Estimates, from a fitted model

Columns: ML-estimated highest zone-centre phonon frequency [cm⁻¹]; ML-estimated enthalpy of formation [eV/at.]; ML-estimated melting point [K]; ML-estimated thermal conductivity [W/(m K)]; ML-estimated characteristic Debye temperature [K]
Cu(AgO)2 (P-3m1) 564, -0.41, 1093, 2.21, 196
KSiSeN 1168, -1.09, 1008, 2.56, 259
Sm2HO2 820, -2.81, 2116, 5.7, 365
Y5TiO6 531, -3.22, 2298, 2.84, 483
NaHfSc3SN4 651, -1.92, 2380, 5.6, 527
NaAlH2GeO5 (Imma) 2335, -2.14, 1121, 3.15, 530
GaAsS4 439, -0.42, 923, 2.74, 239
RbMg2Se6 302, -0.94, 949, 1.11, 214
Al5HgP3S16 652, -0.80, 1012, 1.50, 257
Zn2TeP4O14 1181, -2.14, 1102, 1.93, 417
AgTa(SiO3)3 1201, -2.80, 1532, 1.76, 438
LiBi3Cl10 319, -1.17, 620, 0.490, 165
ZrNiO 470, -1.88, 1940, 10.9, 448
YTlS2 268, -1.69, 1578, 1.46, 228
Cs2NaTb0.99Cr0.01Cl6 277, -2.47, 1102, 0.75, 192
TiNb0.038C0.912 628, -0.98, 3185, 37.7, 902
LiBr0.1Cl0.9 235, -2.09, 841, 2.04, 382
LiBr0.15Cl0.85 (Fm-3m) 236, -2.07, 844, 1.90, 370
In2FeTe4 201, -0.33, 1029, 1.67, 172